Within ML-r2SCAN with HSE06 band edges, a fluorine substitutional on selenium in copper cadmium germanium selenide (I-42m) (at the defect's most favorable μ limit) (remark: further charges may be stable) is found to have a defect formation energy ΔH_D,q (q = 0, E_F = E_V) of 1.66 eV.

Within ML-r2SCAN meta-GGA, Y6Hf12ScN14 (F-43m) is found to have an Im ε_inter at ħω = 2 eV of 11.4.

Within ML-r2SCAN meta-GGA, Ba2Sr3In2 (C2/m) is found to have an Im ε_inter at ħω = 0.75 eV of 29.7.

Within ML-r2SCAN meta-GGA, Sc5Ir6P (Immm) is found to have a Poisson coefficient of 0.317.

Within ML-r2SCAN with HSE06 band edges, a tantalum substitutional on uranium in potassium monouranate (I4/mmm) (at the defect's most favorable μ limit) (remark: further charges may be stable) is found to have a defect formation energy ΔH_D,q (q = 0, E_F = E_V) of 1.74 eV.

Ba4NaLiPu2O12 (Cmm2) was studied in ML-r2SCAN meta-GGA, where its phonon zero-point energy E_ZP equals 51.7 meV atom⁻¹.

Li8Mg2GeBr14 (P32) was studied in ML-r2SCAN meta-GGA, where its electron effective mass m_n* (density of states) equals 3.3 m_0.

Sr9Nb10B3H6N11 (Cmcm) was studied in ML-r2SCAN meta-GGA, where its mean atomic volume equals 14.8 Å³/atom.